Machine-learning estimates, not calculations

orthorhombic Y$_3$Ge$_4$ (001) on top of monoclinic LaTaO$_4$ (001) | surrogate r²SCAN+rVV10 (remark: this method failed a lab check: work of separation) | work of separation W$_{sep}$: 1.26 J/m²
hexagonal TiB$_2$ (10$\bar{1}$2) on top of bcc Cr (110) | surrogate r²SCAN+rVV10 | work of separation W$_{sep}$: 5.15 J/m²
cubic LaH$_2$ (111) on top of cubic LaMg$_2$ (111) | surrogate r²SCAN+rVV10 | work of separation W$_{sep}$: 1.23 J/m²
hexagonal LiO (0001) on top of cubic Ar (111) | surrogate r²SCAN+rVV10 | work of separation W$_{sep}$: 0.19 J/m²